orthorhombic CsAgCu₂Cl₄ [I222]
functional: ML-r2SCAN+rVV10
remark: without LO-TO splitting
highest-frequency Γ mode without LO–TO splitting: 322 1/cm

AgMgPO4 [I-4], Mo on O's site, in the growth that favours it most
functional: ML-r2SCAN with HSE06 band edges
remark: further charges may be stable
defect formation energy at mid-gap: 7.55 eV